| Crystal | Symmetry | Functional | Result |
|---|---|---|---|
| strontium cobalt fluoride SrCoF₄ | C2/c | ML-r²SCAN+U | bulk modulus −V(∂P/∂V) 70 GPa |
| film of cubic PbF₂(111) on tetragonal CaZnF₄(112) | - | ML-r²SCAN+rVV10 | dipole potential step across the interface -0.77 eV |